Estimates, from a fitted model

# ML-estimated volume per atom [Å³]; ML-estimated Debye temperature [K]; ML-estimated highest optical phonon frequency [wavenumbers]; ML-estimated incompressibility [GPa]; ML-estimated melting point [K]
Mo2NaK2ClO7 (P2_1/c) | 17.97, 270, 939, 28.4, 987
Rh4PrP12 | 15.65, 500, 474, 164, 1665
SrMgV2O7 | 13.23, 430, 984, 67, 1315
CrH7C5S2 | 11.48, 260, 3025, 12.0, 482
ZrBaGeO5 | 15.01, 410, 866, 95, 1930
W2Pt3Se4Br8O2 | 26.4, 130, 693, 19.0, 663
SbTe | 31.7, 170, 159, 38.0, 846
NaLiTe0.9S0.1 | 24.4, 250, 338, 25.6, 1108
TiB1.4Ni0.6 | 9.78, 790, 750, 227, 2232
Pd3PbZn2O6 | 12.74, 300, 634, 116, 1374
RuH6C6F | 10.13, 270, 3276, 13.6, 494
NaDySb2 | 27.2, 210, 182, 43.5, 1349
Gd2SiO4CN2 | 12.78, 410, 1634, 110, 1713
LiAuCa3 | 29.6, 210, 274, 29.9, 912
Ba2Ge2H10O11 | 10.75, 350, 2993, 39.9, 845
H6ZnC2NClO | 10.42, 310, 3186, 19.2, 514